Machine-learning estimates, not calculations

rutile SnO2, Zn on the Sn sublattice in the first coordination shell of the Mg-on-Sn substitution; surrogate HSE06; binding energy (attraction positive) for Mg_Sn(0) + Zn_Sn(0) → Mg_Sn–Zn_Sn(0) 1.54 eV
Si2N2O (Cmc21), molybdenum atom occupying a silicon site beside arsenic substituting for nitrogen; ML-predicted HSE06; energy lowering upon pairing, As_N(0) + Mo_Si(0) → As_N–Mo_Si(0) 0.76 eV